Rough figures, taken from calculations and perturbed at random

{"formula": "4H-SiC", "case": "B_C-C_i pair", "xc": "approximate HSE06", "complex binding energy with E_F at the conduction band's bottom [eV]": 0.03}
{"formula": "α-Al2O3", "case": "1NN complex of Zn at a site normally held by Al with substitutional Ti on the Al site", "xc": "approximate HSE06", "ε(0/-1) − E_V [eV]": 4.84}
{"formula": "wurtzite AlN", "case": "Li on Al's site next to S on N's site", "xc": "approximate HSE06", "+2/+1 charge-state transition energy above the VBM [eV]": 0.65}
{"formula": "m-HfO2", "case": "nearest-neighbor pair of tin on the hafnium site and nitrogen at an oxygen site", "xc": "approximate HSE06", "binding energy (positive if they attract) (between neutral defects) [eV]": 0.61}
{"formula": "C", "case": "Al substituting C and migrating via a C vacancy carrying total charge -2, diamond-cubic, unpaired electrons: 1", "xc": "approximate HSE06", "remark": "The r2SCAN search in the smaller supercell gave a path whose top lies 0.2 eV above this path's highest saddle in that same cell", "rate-limiting migration barrier (in all three dimensions) [eV]": 7.1}
{"formula": "cubic Y2O3", "case": "Hf_Y substitution next to a N atom occupying an O site", "xc": "approximate HSE06", "remark": "Hf_Y–N_O(+5) may not be converged", "complex binding energy for total charge +5 [eV]": -0.76}
{"formula": "HfZrO4", "sg": "Pc", "case": "Sr substituting for Hf paired with W substituting for Hf, an ordered alloy", "xc": "approximate HSE06", "ε(-2/-3) referenced to the valence band edge [eV]": 4.34}
{"formula": "cuprite Cu2O", "case": "H_i-H_i pair", "xc": "approximate HSE06", "binding energy for H_i(0) + H_i(+1) → H_i–H_i(+1) [eV]": 1.03}
{"formula": "α-quartz SiO2", "sg": "P3221", "case": "complex of a vacant oxygen site and a V_Si vacancy", "xc": "approximate HSE06", "remark": "v_O–v_Si(-2) may not be converged", "-1/-2 level relative to the VBM [eV]": 4.35}
{"formula": "wurtzite GaN", "case": "first-neighbour pair formed by F substituting for N and P occupying one N site", "xc": "approximate HSE06", "binding energy (attraction positive) for F_N(+2) + P_N(0) → F_N–P_N(+2) [eV]": 0.21}